Sc10Te5Se5S6 (space group Fm-3m, cubic) | ML-r2SCAN+rVV10 | cohesive energy Ec 5.14 eV/atom
Pt5CuZn3 (space group I4mm) | ML-DFT-r2SCAN | cohesive energy Ec 4.56 eV/atom
Ba2Pd2Hf (space group P4/mbm, tetragonal) | ML-DFT-r2SCAN | cohesive energy Ec 4.07 eV/atom
BaPd2Ga (space group Pnma, orthorhombic) | ML-r2SCAN+rVV10 | cohesive energy Ec 4.22 eV/atom
Ba2Rh5Al3 (space group P-4m2, tetragonal) | ML-DFT-r2SCAN | cohesive energy Ec 4.78 eV/atom
TlNaW2O8 (space group C2/c, monoclinic) | ML-DFT-r2SCAN | cohesive energy Ec 5.49 eV/atom
HfMn2Se4 (space group C2/m, monoclinic) | ML-r2SCAN+rVV10 | cohesive energy Ec 4.62 eV/atom
Rb2HfGeO5 (space group P2_1/c, monoclinic) | ML-r2SCAN+rVV10 | cohesive energy Ec 5.54 eV/atom
AlVO4 (space group I4_1/a, tetragonal) | ML-DFT-r2SCAN | cohesive energy Ec 6.03 eV/atom
BaPdIn (space group C2/m) | ML-DFT-r2SCAN | cohesive energy Ec 3.54 eV/atom
Ca29Y35In2CuRu7 (space group P4/mmm, tetragonal) | ML-DFT-r2SCAN | cohesive energy Ec 3.54 eV/atom
Ce3Ni13In2 (space group P6/mmm, hexagonal) | ML-DFT-r2SCAN | cohesive energy Ec 4.59 eV/atom
FeGa2Pt6 (space group Fmmm, orthorhombic) | ML-DFT-r2SCAN | cohesive energy Ec 5.41 eV/atom
CdZn3Mg4Se8 (space group P1, triclinic) | ML-DFT-r2SCAN | cohesive energy Ec 3.16 eV/atom
Sc2TeSe2 (space group I4_1md, tetragonal) | ML-DFT-r2SCAN | cohesive energy Ec 4.81 eV/atom
Ru3S5F2 (space group C2/m) | ML-r2SCAN+rVV10 | cohesive energy Ec 4.68 eV/atom
Ta3Ni (space group P4/mmm) | ML-DFT-r2SCAN | cohesive energy Ec 7.22 eV/atom
BaGa2Si3O10 (space group P2_1/m, monoclinic) | ML-DFT-r2SCAN | cohesive energy Ec 5.93 eV/atom
Mn2Au3Si (space group Fd-3m, cubic) | ML-DFT-r2SCAN | cohesive energy Ec 3.69 eV/atom
V2ZrIr5 (space group Pbam, orthorhombic) | ML-DFT-r2SCAN | cohesive energy Ec 6.96 eV/atom
Rb2NaSbBr6 (space group P21/c) | ML-r2SCAN+rVV10 | cohesive energy Ec 2.91 eV/atom
VNi5P (space group P4/mmm, tetragonal) | ML-DFT-r2SCAN | cohesive energy Ec 4.79 eV/atom
TaNbSn (space group P4/nmm) | ML-DFT-r2SCAN | cohesive energy Ec 5.99 eV/atom
BaScGe4N7 (space group P6_3mc, hexagonal) | ML-DFT-r2SCAN | cohesive energy Ec 4.91 eV/atom
MgPt2PdSi (space group P4/nmm, tetragonal) | ML-DFT-r2SCAN | cohesive energy Ec 5.12 eV/atom
Cs3RbHf2O6 (space group Ama2, orthorhombic) | ML-DFT-r2SCAN | cohesive energy Ec 5.39 eV/atom
KTl2PaF8 (space group I-4m2, tetragonal) | ML-DFT-r2SCAN | cohesive energy Ec 4.77 eV/atom
Fe8Pt6SnGe (space group Pm-3n, cubic) | ML-DFT-r2SCAN | cohesive energy Ec 5.16 eV/atom
Zr2CoSb2 (space group Pmc2_1, orthorhombic) | ML-DFT-r2SCAN | cohesive energy Ec 4.86 eV/atom
Y2TiGa (space group P4/mmm, tetragonal) | ML-DFT-r2SCAN | cohesive energy Ec 4.17 eV/atom
Sc2TiO5 (space group Cmc2_1, orthorhombic) | ML-DFT-r2SCAN | cohesive energy Ec 7.04 eV/atom
YScCrCu2O8 (space group P-1, triclinic) | ML-DFT-r2SCAN | cohesive energy Ec 5.49 eV/atom